## SrPd9Pt3 intermetallic (P4/mmm)
ML-r2SCAN results
αs (opaque sample): 30.9 %

## calcium cobalt silicide CaCo2Si2 (I4/mmm)
ML-r2SCAN results
αs (opaque sample): 47.6 %

## tantalum gallium carbide Ta10Ga6C (C2/m)
ML-r2SCAN results
αs (opaque sample): 45.0 %

## platinum aluminum germanide PtAlGe (F-43m)
ML-r2SCAN results
αs (opaque sample): 35.6 %